Estimates, from a fitted model

For each compound: ML-estimated thermal conductivity [W/(m K)]; ML-estimated atomic volume [Å³/atom]; ML-estimated bulk modulus B [GPa]
KGaC2O6 | 3.0 11.7 59
Be2ZnSb2 | 6.1 19.5 61
NaSnF3 | 1.3 16.6 21
Na7In3S8 | 1.6 24 27
YbCoGd5O10 | 2.6 13.7 150
K2SiTe4 | 0.69 36 14
CuSiN2 | 16 10.0 200
NdAlSe3 | 0.9 24 63
Mo0.8S0.2O3 | 3.3 13.5 37
Ag4Ge2Te5 | 0.41 29 36
Mg2As0.73P1.27O7 | 3.9 11.1 110
Mo2Bi | 14 18.9 150
SrAg2.44Ge1.56 | 29 21 67
Pt2TeO6 | 16 11.7 180
SbSe | 1.0 27 40
CoSbRh | 14 15.1 170
ordered Ga0.25Al0.75P | 27 20 90
Zn0.9Mg0.1Se | 5.3 23 63
Ca2BeAs2 (Cmc2_1) | 2.6 22 55
YPdGe | 13 19.1 110
KY(TeO4)2 | 2.9 14.0 80
Rb2PtCl4 (P4/mmm) | 0.9 32 13
SrSO3 | 1.8 14.3 57
Ta2P3S0.12O11.88 | 5.7 14.5 90
Zn0.78Hg0.22Te | 1.8 29 47
SnPt7 | 22 15.5 250
Ni2N | 24 9.5 200
Pr0.09Nd2.91Ga5O12 | 5.5 12.4 160
Sr0.15Ba2.85Se4 | 0.66 33 36
TlCl3 | 0.77 29 13
Cs2BaBi2V4O15 | 1.0 17.8 40
Sr3Al3P5 | 3.4 24 58